Machine-learning estimates, not calculations

ZrN in Fm-3m, Ge migration by the vacancy mechanism, rock-salt, on N's site, paired with a vacancy of N by surrogate r2SCAN → kinetic barrier to long-range diffusion 3.9 eV
Y2O3, Ti interstitial [0], bixbyite by ML-estimated HSE06 → migration energy 1.61 eV
fcc Al, substitutional As on the Al sublattice diffusing with a Al vacancy by ML-predicted r2SCAN → kinetic barrier to long-range diffusion 0.88 eV
ZrO2 in P42/nmc, vacancy-mediated Ta diffusion, tetragonal, on Zr's site, paired with a vacancy of Zr, charge -3 by ML-predicted r2SCAN → hopping barrier for long-range diffusion 3.42 eV
Si, interstitial Co atom with charge -1, diamond-cubic by surrogate r2SCAN → migration enthalpy 0.32 eV
GaP, Si(i), q = 0, zinc-blende by ML-r2SCAN → migration barrier 0.8 eV
Al2O3 in R-3c, arsenic migration by the vacancy mechanism, corundum, on O's site, paired with a vacancy of O, charge -1 by ML-estimated HSE06 → energy barrier for diffusion (excluding formation) 4.89 eV
BeO in P63mc, Ge migration by the vacancy mechanism, wurtzite, on Be's site, paired with a vacancy of Be, charge -2 by ML-predicted r2SCAN → rate-limiting migration barrier 2.29 eV
Sc2O3 in Ia-3, C_O–V_O pair in charge state 0, bixbyite by ML-HSE06 → diffusion barrier 2.05 eV
HfSiO4 in I41/amd, C_int carrying total charge +2, zircon-type by ML-estimated r2SCAN → migration barrier 1.73 eV
4H-SiC, interstitial P atoms in the +1 charge state by ML-estimated r2SCAN → migration barrier 1.53 eV
AlN, C_int^0, wurtzite by ML-estimated r2SCAN → migration barrier 1.67 eV